Estimates for ideal, clean interfaces

{"formula": "Fd-3m YNi2(111) on Fm-3m PbSe(111)", "xc": "ML-predicted r2SCAN+rVV10", "remark": "this method failed a lab check: work of separation", "interfacial work of separation [J m-2]": 2.7}
{"formula": "P4/mmm MnPt(110) on Pm-3m SrTiO3(110)", "xc": "ML-predicted r2SCAN+rVV10", "remark": "this method failed a lab check: work of separation", "interfacial work of separation [J m-2]": 1.4}